Estimated by a model fitted to DFT

When the 1NN complex of Y occupying one Hf site with Na occupying one Hf site in zircon-type HfSiO4 is calculated with ML-HSE06, the binding energy (positive if they attract) (Na_Hf(0) + Y_Hf(-1) → Na_Hf–Y_Hf(-1)) is 0.17 eV.
When the first-neighbour pair formed by Sn on the Al sublattice and substitutional Ag on the La site in rhombohedral perovskite LaAlO3 is calculated with ML-estimated HSE06, the complex binding energy, Ag_La(0) + Sn_Al(+1) → Ag_La–Sn_Al(+1) is 0.26 eV.
When Fe occupying one W site with Ti occupying one W site as its nearest neighbour in 2H-WS2 (P63/mmc) is calculated with ML-estimated HSE06, the binding energy in the neutral charge state is 0.09 eV.
We ran ML-estimated HSE06 on the P_Ge substitutional defect directly beside C substituting for O in quartz-type GeO2 and found that its binding energy when E_F lies at the host's own trapped hole's level is -1.5 eV.
We ran surrogate HSE06 on phosphorus on the hafnium site paired with substitutional strontium on the hafnium sublattice in monoclinic HfO2 and found that its fixed-charge binding energy (q = -5) is -0.68 eV.
We ran ML-HSE06 on fluorine substituting for oxygen next to indium in place of one yttrium atom in cubic Y2O3 (Ia-3) and found that its binding energy, neutral complex from neutral partners is 0.49 eV.
When the 1NN complex of one La atom in place of a host Zr atom with Zn on the Si sublattice in zircon (ZrSiO4) is calculated with ML-estimated HSE06, the charge-conserving binding energy for La_Zr(-1) + Zn_Si(0) → La_Zr–Zn_Si(-1) is 0.36 eV.
We ran ML-predicted HSE06 on a vacancy left by a missing O atom immediately neighbouring O on the Zr sublattice in HfZrO4 (Pc) (an ordered alloy) and found that its binding energy (attraction positive) for O_Zr(-2) + v_O(+2) → O_Zr–v_O(0) is 2.3 eV.
When the nearest-neighbour pair of the K interstitial and the Y_Si substitutional defect in alpha-quartz SiO2 (P3221) is calculated with ML-HSE06, the binding energy when E_F lies at the valence band's top is 0.18 eV.
We ran surrogate HSE06 on H at an interstitial site with the Cl_As substitutional defect as its nearest neighbour in cubic BAs and found that its binding energy (positive if they attract) (between neutral defects) is 2.02 eV.
We ran ML-HSE06 on an extra Be atom between lattice sites as a nearest neighbour of Si substituting for Zn in ZnTe (F-43m) and found that its binding energy associated with Si_Zn(-2) + Be_i(0) → Si_Zn–Be_i(-2) is 0.99 eV.
We ran ML-estimated HSE06 on a complex of Si at an Al site and Si substituting for O in α-Al2O3 and found that its pair binding energy for a Fermi level at mid-gap is 1.39 eV.
We ran ML-predicted HSE06 on the La_Ga-Mg_Ga complex in zinc-blende GaAs and found that its energy lowering upon pairing, La_Ga(0) + Mg_Ga(-1) → La_Ga–Mg_Ga(-1) is 0.02 eV.
We ran estimated HSE06 hybrid DFT on a defect pair of an Al dopant on a Si site and the vanadium interstitial in 3C-silicon carbide and found that its association energy (neutral pair from neutral constituents, isolated defects minus complex) is 2.63 eV.
When a single S atom replacing O and an interstitial H atom side by side in bixbyite In2O3 (Ia-3) is calculated with surrogate HSE06, the binding energy (positive if they attract) (S_O(0) + H_i(+1) → S_O–H_i(+1)) is 0.15 eV.
When aluminum on the carbon site paired with a copper atom at an interstitial site in C (Fd-3m) is calculated with ML-estimated HSE06, the binding energy (positive if they attract) (Al_C(-1) + Cu_i(+1) → Al_C–Cu_i(0)) is 1.73 eV.
We ran surrogate HSE06 on one Cr atom in an interstitial position with Sc occupying one Ga site as its nearest neighbour in wurtzite GaN (P63mc) and found that its binding energy at E_F = the conduction band's bottom is 0.41 eV.
We ran estimated HSE06 on a complex of the C_Sn substitutional defect and the N-on-O substitution at nearest-neighbour separation in rutile SnO2 and found that its complex binding energy, C_Sn(0) + N_O(+4) → C_Sn–N_O(+4) is 3 eV.
We ran ML-estimated HSE06 on the nearest-neighbour pair of a single C interstitial and a single Cl atom replacing O in bixbyite Sc2O3 and found that its equilibrium binding energy at mid-gap is -0.06 eV.
When the B_Cd-Mg_Cd pair in zinc-blende CdTe is calculated with surrogate HSE06, the neutral-state association energy is 0.08 eV.
When a vacancy of Si next to interstitial K in SiGe, ordered as zinc blende (the real alloy is random) is calculated with ML-HSE06, the binding energy evaluated at mid-gap is 1.02 eV.
When the Ca_B-O_N complex in cubic BN is calculated with surrogate HSE06, the complex binding energy, Ca_B(-1) + O_N(+1) → Ca_B–O_N(0) is 2.44 eV.
When a nearest-neighbor pair of an extra, interstitial Cu atom and interstitial Cu in orthorhombic Si2N2O is calculated with ML-predicted HSE06, the binding energy of the -2 complex is 0.03 eV.
We ran ML-HSE06 on a nearest-neighbor pair of a C_i interstitial and substitutional titanium on the silicon sublattice in β-Si3N4 (P63/m) and found that its fixed-charge binding energy for Ti_Si(0) + C_i(+2) → Ti_Si–C_i(+2) is 0.55 eV.